Estimates for ideal, clean interfaces

compound, method, remark, work of separation [J/m²]
Pt3Sn(111) on B-ended VB2(0001) (aluminium diboride structure), ML-predicted r2SCAN+rVV10, "this method has passed no lab check, and failed one on pairs that react", 2.86
ScPt (110)/Co2MnGa (100) interface, ML-predicted r2SCAN+rVV10, -, 3.6
P-6m2 TaN(10-10) on P63/mmc Nb2AlC(0001), ML-predicted r2SCAN+rVV10, -, 4.1
RuO2 (110)/Na4OI2 (001) interface, ML-predicted r2SCAN+rVV10, this method failed a lab check: work of separation, 0.58
MgCl2 (0001)/KPrS2 (0001) interface, ML-predicted r2SCAN+rVV10, -, 0.18
Pm-3m ErMg(111) on P63/mmc Ti2AlN(0001), ML-predicted r2SCAN+rVV10, -, 3.26
Nb (111)/RuB2 (100) interface, ML-predicted r2SCAN+rVV10, -, 4.43
triclinic HfZrO4 (101) [baddeleyite (-101)]/CdUO4 (010) interface, ML-predicted r2SCAN+rVV10, -, 1.31